Estimated by a model fitted to DFT

Calculations on the Be_Ti-Mg_Ti pair in rutile TiO2 in P42/mnm with surrogate HSE06 (remark: shallow levels aren't counted) yield a 0/-2 ionization level above the VBM of 0.63 eV.
Calculations on the Ga_C substitutional defect paired with an interstitial F atom at nearest-neighbour distance in cubic diamond (C) with estimated HSE06 yield a binding energy (positive if they attract) (Fermi level at mid-gap) of -0.74 eV.
With estimated HSE06, we obtain for the Sn_Si-Sn_Si pair in beta-Si3N4 in P63/m a defect-pair binding energy for Sn_Si(-2) + Sn_Si(-2) → Sn_Si–Sn_Si(-4) of -1.24 eV.
Calculations on the Br_O substitutional defect next to the Re-on-Al substitution in rhombohedral LaAlO3 in R-3c with surrogate HSE06 yield an association energy for Br_O(+1) + Re_Al(+1) → Br_O–Re_Al(+2) of 0.06 eV.
With estimated HSE06, we obtain for the first-neighbour pair formed by the Ge_Si substitutional defect and the Li interstitial in 4H-SiC in P63mc a reaction energy gain for Ge_Si(0) + Li_i(+1) → Ge_Si–Li_i(+1) of 0.12 eV.
Calculations on N replacing an O atom next to Sb at an Al site in θ-Al2O3 with ML-HSE06 yield a binding energy (positive if they attract) (N_O(-1) + Sb_Al(0) → N_O–Sb_Al(-1)) of 0.58 eV.
With ML-estimated HSE06, we obtain for the first-neighbour pair formed by Se at a site normally held by O and Si occupying one Hf site in monoclinic HfO2 in P21/c (remark: shallow levels aren't counted) a position of the +6/+4 level above the VBM of 0.68 eV.
Calculations on a complex of Ag replacing a Zn atom and a Se atom occupying an O site in wurtzite ZnO with ML-estimated HSE06 (remark: shallow levels aren't counted) yield a +3/+1 thermodynamic level (from VBM) of 0.33 eV.